Machine-learning estimates, not calculations

At the ML-estimated r2SCAN+rVV10 level, cubic LaB6(111) on a CsCl-type TmTl(111) substrate shows a work of separation W_sep of 1.84 J/m². At the ML-estimated r2SCAN+rVV10 level, cubic LaPd3(110) on a cubic NaBr(110) substrate (remark: this method failed a lab check: work of separation) shows a work of separation W_sep of 1.06 J/m².